Surrogate-model predictions

Pt (111) [Fm-3m]/MoP (0001) [P-6m2] stack by surrogate r2SCAN+rVV10 -> work of separation 5.43 J/m²
Rh (001) on top of TiAl-terminated antiperovskite-type Ti3AlC (111) by surrogate r2SCAN+rVV10 (remark: this method has passed no lab check, and failed one on pairs that react) -> work of separation 6.1 J/m²
Cu3Au (111) on top of orthorhombic perovskite-type CaTiO3 (001) by surrogate r2SCAN+rVV10 (remark: this method failed a lab check: a work of adhesion's change between two substrates) -> work of separation 0.88 J/m²
Sr2TiO4 (001) [I4/mmm]/AlN (10-10) [P63mc] stack by surrogate r2SCAN+rVV10 -> work of separation 1.39 J/m²
P-3m1 TiTe2(0001) on Fm-3m Pt(111) by surrogate r2SCAN+rVV10 -> work of separation 1.52 J/m²
Sb (0001) [R-3m]/Ga (111) [Cmce] stack by surrogate r2SCAN+rVV10 -> work of separation 0.71 J/m²
K2PdCl4 (100) [P4/mmm]/AgAlSe2 (101) [I-42d] stack by surrogate r2SCAN+rVV10 -> work of separation 0.23 J/m²
Zr3Si (100) [P42/n]/NaCl (100) [Fm-3m] stack by surrogate r2SCAN+rVV10 (remark: this method failed a lab check: work of separation) -> work of separation 0.83 J/m²